Estimated by a model fitted to DFT

{"formula": "4H-silicon carbide", "case": "migration of the Mn interstitial, net charge 0", "xc": "surrogate HSE06", "migration barrier [eV]": 2.53}
{"formula": "GaP", "sg": "F-43m", "case": "N migration by the vacancy mechanism, zinc-blende, on P's site, paired with a vacancy of P, charge -1", "xc": "estimated HSE06", "migration barrier [eV]": 2.59}
{"formula": "corundum (aluminum oxide)", "case": "F replacing O next to Sn replacing Al", "xc": "estimated HSE06", "association energy (neutral defects, > 0 is attractive) [eV]": 3.73}
{"formula": "zinc-blende ZnS", "case": "migration of the vanadium interstitial, triply positive", "xc": "ML-estimated r2SCAN", "migration barrier [eV]": 1.26}
{"formula": "zircon-type ZrSiO4", "case": "interstitial Fe next to interstitial Na", "xc": "ML-estimated HSE06", "association energy (p-type limit, EF = Ev, > 0 is attractive) [eV]": -0.96}
{"formula": "GaN (gallium(III) nitride)", "case": "Ga-vacancy-assisted migration of Ga-site Zn, triply negative", "xc": "ML-predicted HSE06", "migration barrier [eV]": 2.26}
{"formula": "β-gallium(III) oxide", "case": "migration of the Lu interstitial, triply positive", "xc": "ML-predicted r2SCAN", "migration barrier [eV]": 1.24}
{"formula": "hexagonal La2O3", "sg": "P-3m1", "case": "P on La's site next to W on La's site", "xc": "ML-HSE06", "association energy ((P_La-W_La)•••• from P_La•• + W_La••, > 0 is attractive) [eV]": 0.45}
{"formula": "monoclinic HfO2", "sg": "P21/c", "case": "P on Hf's site next to interstitial O", "xc": "ML-HSE06", "remark": "shallow levels aren't counted", "(+1/+2) defect level above the top of the valence band [eV]": 0.9}
{"formula": "Si (silicon)", "case": "substitutional Ag impurity next to a Si self-interstitial", "xc": "ML-HSE06", "remark": "shallow levels aren't counted", "(-1/0) defect level above the top of the valence band [eV]": 1.04}
{"formula": "C-type scandia", "case": "Ba replacing Sc next to Lu replacing Sc", "xc": "ML-predicted HSE06", "remark": "shallow levels aren't counted", "(-1/0) defect level above the top of the valence band [eV]": 1.12}
{"formula": "Ge (germanium)", "case": "substitutional Br impurity next to a substitutional C impurity", "xc": "surrogate HSE06", "remark": "shallow levels aren't counted", "(0/+1) defect level above the top of the valence band [eV]": 0.61}
{"formula": "InP (indium(III) phosphide)", "case": "S replacing P next to interstitial Be", "xc": "estimated HSE06", "association energy (neutral defects, > 0 is attractive) [eV]": 0.22}
{"formula": "bulk 2H-tungsten diselenide", "case": "migration of the Ti interstitial, singly positive", "xc": "ML-HSE06", "migration barrier [eV]": 1.58}
{"formula": "monoclinic zirconium dioxide", "sg": "No. 14", "case": "Cd replacing Zr next to an O self-interstitial", "xc": "surrogate HSE06", "association energy ((Cd_Zr-O_i)•• from Cd_Zr× + O_i••, > 0 is attractive) [eV]": 0.92}
{"formula": "ZnSe (zinc(II) selenide)", "case": "Ag replacing Zn next to Si replacing Zn", "xc": "estimated HSE06", "association energy ((Ag_Zn-Si_Zn)′ from Ag_Zn′ + Si_Zn×, > 0 is attractive) [eV]": 0.3}
{"formula": "MgO (magnesia)", "case": "interstitial H next to interstitial K", "xc": "ML-estimated HSE06", "association energy (EF = Ev + Eg/2, > 0 is attractive) [eV]": -0.19}
{"formula": "GaAs (gallium(III) arsenide)", "case": "Mo replacing Ga next to Si replacing As", "xc": "ML-estimated HSE06", "remark": "shallow levels aren't counted", "(-1/0) defect level above the top of the valence band [eV]": 1.14}
{"formula": "β-silicon nitride", "case": "Si vacancy next to interstitial Be", "xc": "ML-predicted HSE06", "remark": "shallow levels aren't counted", "(0/+1) defect level above the top of the valence band [eV]": 0.38}
{"formula": "rhombohedral lithium tantalate", "case": "migration of the Sn interstitial, doubly positive", "xc": "estimated r2SCAN", "migration barrier [eV]": 1.8}
{"formula": "hafnon (hafnium orthosilicate)", "case": "B replacing Hf next to interstitial Fe", "xc": "ML-HSE06", "remark": "shallow levels aren't counted", "(-3/-2) defect level below the bottom of the conduction band [eV]": 0.71}
{"formula": "C (carbon)", "sg": "No. 227", "case": "substitutional B impurity next to interstitial Ni", "xc": "estimated HSE06", "remark": "shallow levels aren't counted", "(-1/0) defect level above the top of the valence band [eV]": 3.59}
{"formula": "2H-molybdenum disulphide", "sg": "No. 194", "case": "Ga replacing S next to a S vacancy", "xc": "ML-estimated HSE06", "association energy ((Ga_S-V_S)× from Ga_S× + V_S×, > 0 is attractive) [eV]": 0.78}
{"formula": "rhombohedral perovskite LAO", "case": "Zr replacing La next to interstitial Ni", "xc": "ML-predicted HSE06", "association energy ((Zr_La-Ni_i)•• from Zr_La• + Ni_i•, > 0 is attractive) [eV]": 0.33}
{"formula": "rutile stannic oxide", "case": "P replacing Sn next to Zn replacing Sn", "xc": "estimated HSE06", "remark": "shallow levels aren't counted", "(+1/+2) defect level above the top of the valence band [eV]": 0.18}
{"formula": "α-quartz silicon dioxide", "case": "Y replacing Si next to interstitial vanadium", "xc": "estimated HSE06", "remark": "shallow levels aren't counted", "(0/+1) defect level above the top of the valence band [eV]": 4.46}
{"formula": "sinoite (disilicon dinitride oxide)", "case": "Cl replacing O next to F replacing O", "xc": "ML-estimated HSE06", "association energy ((Cl_O-F_O)′′ from Cl_O′ + F_O′, > 0 is attractive) [eV]": -0.01}
{"formula": "TaN", "sg": "P-6m2", "case": "Bi migration by the vacancy mechanism, WC-type, on Ta's site, paired with a vacancy of Ta", "xc": "ML-estimated r2SCAN", "migration barrier [eV]": 3.98}
{"formula": "bromellite (beryllia)", "case": "Na replacing Be next to interstitial Cl", "xc": "ML-HSE06", "association energy ((Na_Be-Cl_i)′′ from Na_Be′ + Cl_i′, > 0 is attractive) [eV]": 0.24}
{"formula": "zinc-blende SiGe", "sg": "F-43m", "case": "P on Ge's site next to interstitial N, an ordered alloy", "xc": "surrogate HSE06", "association energy ((P_Ge-N_i)× from P_Ge• + N_i′, > 0 is attractive) [eV]": 0.89}
{"formula": "anatase titania", "case": "migration of the Se interstitial, net charge 0", "xc": "estimated HSE06", "migration barrier [eV]": 1.06}
{"formula": "InGaZnO4", "sg": "P2/m", "case": "vanadium migration by the interstitial mechanism, ordered crystalline, charge +4", "xc": "ML-predicted r2SCAN", "migration barrier [eV]": 1.4}